Estimates for ideal, clean interfaces

Formula & Functional & Remark & Work of separation [J/m²] \\
\hline
P6$_{3}$/mmc Mg(0001) deposited on F$\bar{4}$3m ScPtSb(110) & ML-predicted r²SCAN+rVV10 & this method failed a lab check: work of separation & 1.62 \\
I4/mcm Hf$_{2}$Si(211) deposited on C2/m Nb$_{6}$C$_{5}$(110) & ML-predicted r²SCAN+rVV10 & - & 4.18 \\
R$\bar{3}$m KHoS$_{2}$(0001) deposited on P$\bar{3}$m1 La$_{2}$O$_{3}$(0001) & ML-predicted r²SCAN+rVV10 & - & 0.28 \\
Pmmn Cu3Sn(100) on Fm-3m Ni(100) & ML-predicted r²SCAN+rVV10 & - & 3.78 \\
I4/mmm Mn$_{2}$Au(001) deposited on Pnma SnS(100) & ML-predicted r²SCAN+rVV10 & this method failed a lab check: work of separation & 1.63 \\
P$\bar{3}$m1 SrMg$_{2}$As$_{2}$(10$\bar{1}$1) deposited on Pnma GeS(100) & ML-predicted r²SCAN+rVV10 & - & 0.52 \\
P6$_{3}$/mmc Ti(0001) deposited on P2$_{1}$3 PtAl(100) & ML-predicted r²SCAN+rVV10 & - & 4.11 \\
Fm$\bar{3}$m Ca(100) deposited on Cmce Ba$_{5}$Sb$_{4}$(100) & ML-predicted r²SCAN+rVV10 & this method failed a lab check: work of separation & 1.15 \\
Fd-3m YRh2(111) on Im-3m W(111) & ML-predicted r²SCAN+rVV10 & - & 4.16 \\
Im$\bar{3}$m Ta(110) deposited on Fm$\bar{3}$m Ag(100) & ML-predicted r²SCAN+rVV10 & - & 3.05 \\
P4/nmm InBi(001) deposited on Pm$\bar{3}$m HoTl(110) & ML-predicted r²SCAN+rVV10 & - & 1.11 \\
I4/mmm In(001) on Fddd BaAu2P4(001) & ML-predicted r²SCAN+rVV10 & this method failed a lab check: work of separation & 1.18 \\
RuAl(110) on Ti-ended CaTiO3(010) (orthorhombic perovskite structure) & ML-predicted r²SCAN+rVV10 & this method failed a lab check: a work of adhesion's change between two substrates & 1.75 \\
P6/mmm NdGa2(0001) on P42/mnm RuO2(110) & ML-predicted r²SCAN+rVV10 & - & 4.36 \\
I4/mmm NbGa$_{3}$(112) deposited on Pm$\bar{3}$m TiRe(110) & ML-predicted r²SCAN+rVV10 & - & 4.51 \\
I4$_{1}$/amd Mo$_{2}$N(001) deposited on Imma SiB$_{3}$(100) & ML-predicted r²SCAN+rVV10 & this method failed a lab check: work of separation & 3.64 \\